Values estimated by a neural network for possibly hypothetical materials

Calculations on La$_{2}$MoWBr$_{2}$O$_{8}$ in No. 2 with ML-r²SCAN (remark: without LO-TO splitting) yield a top zone-centre optical mode of 1017 cm-1.
Calculations on NaVMoO6 in Cm with ML-r²SCAN (remark: without LO-TO splitting) yield a top zone-centre optical mode of 994 cm-1.
With ML-HSE06, we obtain for YAcO2Se in P4mm (remark: without LO-TO splitting) a top zone-centre optical mode of 478 cm-1.
Calculations on NaZn(SO4)F in C2/c with ML-r²SCAN (remark: without LO-TO splitting) yield a top zone-centre optical mode of 1159 cm-1.
Calculations on Sr$_{7}$Ge(BO$_{3}$)$_{6}$ in No. 148 with ML-r²SCAN (remark: without LO-TO splitting) yield a top zone-centre optical mode of 1352 cm-1.
With ML-r²SCAN, we obtain for Y$_{4}$Ir$_{7}$Ge$_{6}$ in No. 229 (remark: without LO-TO splitting) a top zone-centre optical mode of 239 cm-1.
Calculations on Cu$_{3}$YSe$_{3}$ in No. 148 with ML-r²SCAN (remark: without LO-TO splitting) yield a top zone-centre optical mode of 208 cm-1.
With ML-r2SCAN+U, we obtain for MgCo$_{2}$Al$_{6}$O$_{12}$ in No. 141 (remark: without LO-TO splitting) a top zone-centre optical mode of 824 cm-1.
With ML-HSE06, we obtain for CeSiO$_{4}$ in No. 2 (remark: without LO-TO splitting) a top zone-centre optical mode of 1017 cm-1.
Calculations on BeSnOF4 in Pbcm with ML-r²SCAN (remark: without LO-TO splitting) yield a top zone-centre optical mode of 1031 cm-1.
With ML-r2SCAN+U, we obtain for NiFe$_{2}$GeO$_{4}$ in No. 8 (remark: without LO-TO splitting) a top zone-centre optical mode of 664 cm-1.
With ML-r2SCANh, we obtain for Ba$_{3}$Er$_{4}$O$_{9}$ in No. 155 (remark: without LO-TO splitting) a top zone-centre optical mode of 695 cm-1.
With ML-PBE0, we obtain for SrB$_{2}$O$_{4}$ in No. 9 (remark: without LO-TO splitting) a top zone-centre optical mode of 1466 cm-1.
Calculations on CaZnBr$_{4}$ in No. 36 with ML-r²SCAN (remark: without LO-TO splitting) yield a top zone-centre optical mode of 248 cm-1.
Calculations on K$_{4}$MgU$_{3}$O$_{12}$ in No. 229 with ML-r²SCAN (remark: without LO-TO splitting) yield a top zone-centre optical mode of 787 cm-1.
Calculations on BaTi6Cu3O15 in Cmc21 with ML-r2SCAN+U (remark: without LO-TO splitting) yield a top zone-centre optical mode of 800 cm-1.
With ML-r²SCAN, we obtain for Cr2(HfN2)3 in R-3c (remark: without LO-TO splitting) a top zone-centre optical mode of 715 cm-1.
Calculations on Be$_{3}$TeS$_{2}$ in No. 9 with ML-r²SCAN (remark: without LO-TO splitting) yield a top zone-centre optical mode of 616 cm-1.
Calculations on Pd$_{8}$GaSn$_{2}$ in No. 123 with ML-r²SCAN (remark: without LO-TO splitting) yield a top zone-centre optical mode of 219 cm-1.
With ML-r²SCAN, we obtain for NaGdSe$_{2}$ in No. 166 (remark: without LO-TO splitting) a top zone-centre optical mode of 189 cm-1.
With ML-r²SCAN, we obtain for Ba3HfO5 in I-42m (remark: without LO-TO splitting) a top zone-centre optical mode of 684 cm-1.
Calculations on ZrMn(BO$_{3}$)$_{2}$ in No. 148 with ML-r2SCAN+U (remark: without LO-TO splitting) yield a top zone-centre optical mode of 1241 cm-1.
With ML-r²SCAN, we obtain for HgGa4As4O in R3m (remark: without LO-TO splitting) a top zone-centre optical mode of 500 cm-1.
With ML-r²SCAN, we obtain for Gd(OH)Se in No. 11 (remark: without LO-TO splitting) a top zone-centre optical mode of 3167 cm-1.